Machine-learning estimates, not calculations

Q: What does surrogate HSE give for C on O's site next to Zn on La's site in hexagonal La2O3 (space group P-3m1)?
A: The E_b (neutral pair from neutral constituents, positive if bound) is 3.69 eV.

Task: estimate the surrogate HSE result for the W_Hf–Crᵢ center in m-hafnium(IV) oxide.
Answer: E_b (W_Hf⁰ + Crᵢ⁻ -> (W_Hf–Crᵢ)⁻, positive if bound) 0.94 eV

Task: estimate the ML-predicted HSE result for the Se_S–Wᵢ center in 2H-tungsten(IV) sulfide (space group P6₃/mmc).
Answer: E_b (p-type limit, E_F = E_v, positive if bound) -0.1 eV

Q: What does ML-predicted HSE give for F on Se's site next to interstitial Ni in zinc-blende ZnSe (space group F-43m)?
A: The E_b (neutral pair from neutral constituents, positive if bound) is 0.52 eV.

Task: estimate the ML-estimated HSE result for the Kᵢ–Kᵢ center in alpha-quartz silicon(IV) oxide (remark: shallow levels aren't counted).
Answer: (2+/0) level relative to the valence band maximum 5.05 eV

Task: estimate the surrogate HSE result for the Cl_N–Hᵢ center in wurtzite aluminium nitride (space group P6₃mc) (remark: shallow levels aren't counted).
Answer: (3+/+) level relative to the valence band maximum 1.94 eV

Q: What does ML-estimated HSE give for the Zr_Al–Hᵢ center in θ-aluminum(III) oxide (space group C2/m)?
A: The E_b (Zr_Al⁰ + Hᵢ⁻ -> (Zr_Al–Hᵢ)⁻, positive if bound) is 0.88 eV.

Task: estimate the ML-estimated HSE result for S migration by the interstitial mechanism in CaF2 (space group Fm-3m) (fluorite-type, charge +2).
Answer: migration barrier 1.36 eV

Task: estimate the surrogate HSE result for the Cu_Ga–Y_Ga center in wurtzite gallium mononitride (space group P6₃mc).
Answer: E_b (Cu_Ga²⁻ + Y_Ga⁰ -> (Cu_Ga–Y_Ga)²⁻, positive if bound) 0.13 eV

Task: estimate the surrogate HSE result for the Cu_Ge–Lu_Ge center in hexagonal germanium(IV) oxide.
Answer: E_b (Fermi level at the host's own trapped hole's level, positive if bound) 1.03 eV

Task: estimate the ML-predicted HSE result for Ba on Cd's site next to interstitial K in zinc-blende CdTe (space group F-43m).
Answer: E_b (neutral pair from neutral constituents, positive if bound) 0.09 eV

Task: estimate the ML-HSE result for Y on In's site next to interstitial P in zinc-blende InP (space group F-43m).
Answer: E_b (Y_In⁰ + Pᵢ⁰ -> (Y_In–Pᵢ)⁰, positive if bound) 0.31 eV

Q: What does ML-predicted HSE give for interstitial Fe next to interstitial Fe in diamond cubic Si (space group Fd-3m)?
A: The E_b (Feᵢ⁰ + Feᵢ⁺ -> (Feᵢ–Feᵢ)⁺, positive if bound) is 0.34 eV.

Q: What does surrogate HSE give for the Al_Si–Ge_Si center in disilicon dinitride oxide (Si₂N₂O) (space group Cmc2₁)?
A: The E_b (Al_Si⁰ + Ge_Si⁰ -> (Al_Si–Ge_Si)⁰, positive if bound) is 0.09 eV.

Task: estimate the ML-predicted HSE result for the As_B–P_N center in h-boron nitride (space group P6₃/mmc).
Answer: E_b (As_B²⁻ + P_N⁰ -> (As_B–P_N)²⁻, positive if bound) 2.09 eV

Task: estimate the surrogate HSE result for the La_Si–P_Si center in 4H-carborundum.
Answer: E_b (La_Si⁰ + P_Si⁺ -> (La_Si–P_Si)⁺, positive if bound) 0.36 eV

Q: What does ML-HSE give for the C_Si–Ga_N center in β-trisilicon tetranitride (space group P6₃/m) (remark: shallow levels aren't counted)?
A: The (3-/4-) level relative to the valence band maximum is 5.41 eV.

Task: estimate the estimated r²SCAN result for Pt migration by the vacancy mechanism in ZrN (space group Fm-3m) (rock-salt, on Zr's site, paired with a vacancy of Zr).
Answer: migration barrier 3.68 eV

Q: What does surrogate HSE give for Ge on C's site next to interstitial vanadium (V, which isn't a vacancy) in C (space group Fd-3m)?
A: The E_b (Ge_C⁰ + vanadiumᵢ⁰ -> (Ge_C–vanadiumᵢ)⁰, positive if bound) is 0.85 eV.

Q: What does ML-estimated HSE give for the Ga_Si–Cᵢ center in zinc-blende SiGe (space group F-43m) (ordered alloy)?
A: The E_b (n-type limit, E_F = E_c, positive if bound) is -0.02 eV.

Q: What does ML-estimated HSE give for the Hf_Ce–Coᵢ center in fluorite ceric oxide?
A: The E_b (neutral pair from neutral constituents, positive if bound) is 0.53 eV.

Task: estimate the surrogate HSE result for the S_O–V_Sn center in rutile tin(IV) oxide (space group P4₂/mnm) (remark: shallow levels aren't counted).
Answer: (2+/-) level relative to the valence band maximum 2.28 eV

Task: estimate the surrogate HSE result for Sn on Zn's site next to Ta on Zn's site in wurtzite ZnO (space group P63mc) (remark: shallow levels aren't counted).
Answer: (5+/3+) level relative to the valence band maximum 1.17 eV

Task: estimate the ML-HSE result for the Li_Sn–Mnᵢ center in α-tin(II) oxide (remark: shallow levels aren't counted).
Answer: (2+/+) level relative to the valence band maximum 0.55 eV